Machine-learning estimates (not simulated directly)

interface of PbZr0.75Hf0.25O3 with KTa0.25Sb0.75O3, coherently strained to (001)-oriented K0.5Ag0.5Ta0.25Sb0.75O3 by an ML model of a dielectric-dependent hybrid+SOC (remark: this method failed a lab check) -> band offset VBM(PbZr0.75Hf0.25O3) − VBM(KTa0.25Sb0.75O3) 1.52 eV
β-Al0.25In0.5Ga1.25O3/β-AlGaO3 on β-Al1.5In0.5O3(001) by an ML model of a dielectric-dependent hybrid+SOC (remark: this method failed a lab check) -> band offset VBM(β-Al0.25In0.5Ga1.25O3) − VBM(β-AlGaO3) 0.29 eV